1L-MoTe2 in contact with Pb(111) / ML-r2SCAN+rVV10 / unrelaxed work of separation W_sep: 0.43 J m⁻²
CoNi12Sb3 (cobalt nickel antimonide) [P4/mmm] / ML-r2SCAN / E_form: -0.04 eV atom⁻¹
1L-BiOCl in contact with PdTe2 / ML-r2SCAN+rVV10 with HSE06 band edges (remark: this method failed a lab check) / n-SBH: 0.11 eV
ThRu4Sb12 (thorium ruthenium antimonide) [I4/mmm] / ML-HSE06 / predicted VBM–CBM gap: 0.13 eV
intermetallic W5Pd3 [I4/mcm], migration of the tungsten vacancy, path: the easiest / ML-r2SCAN on a learned potential's paths / migration energy barrier: 1.95 eV
K3FeSiO5 [Pna21] / ML-r2SCAN+U / K0: 50.5 GPa
CdFeF5 [C2/c] / ML-r2SCAN+U / effective mass of electrons: 26.2 m₀
amorphous SiO2/HfO2 with an oxide layer of 50% La and 50% Th / ML-r2SCAN (remark: a learned potential made the glass; this method failed a lab check; the HfO2 is largely crystalline) / threshold voltage shift: -0.515 V
Bi3GaS6 (bismuth gallium sulfide) [Cmc2_1] / ML-r2SCAN+rVV10 / effective mass of electrons: 0.53 m₀
Y0.5Bi0.5Al0.75Sc0.25O3/PbSnO3 heterojunction on KTa0.25Nb0.75O3(001) / an ML model of a dielectric-dependent hybrid+SOC (remark: this method failed a lab check) / valence band offset of Y0.5Bi0.5Al0.75Sc0.25O3 with respect to PbSnO3: 0.15 eV
ordered PbZr0.5Ti0.5O3 [P4mm], interstitial hydrogen (H_i) / ML-r2SCAN with HSE06 band edges (remark: further charges may be stable) / (+/0) defect level above the top of the valence band: 2.92 eV
1L-phosphorene in contact with Y(0001) / ML-r2SCAN+rVV10 with HSE06 band edges (remark: this method failed a lab check) / n-SBH: 0.70 eV
amorphous Hf81Si10Al9 oxynitride with 50% N / ML-r2SCAN with HSE06's shift (remark: a learned potential made the glass; this method failed a lab check) / predicted optical band gap (Tauc): 3.41 eV
Pt2Si(100) [I4/mmm]/AuZn(110) [Pm-3m], coincidence cell 2 / ML-r2SCAN+rVV10 (remark: this method failed a lab check) / work of separation per unit area: 2.63 J m⁻²
lanthanum sulfobromide [Pmmn] / ML-r2SCAN and r2SCAN+rVV10 / static relative permittivity: 9.8
Nd2Gd2Ta2IrBr2O13 [C2/m] / ML-r2SCAN / high-frequency relative permittivity: 6.02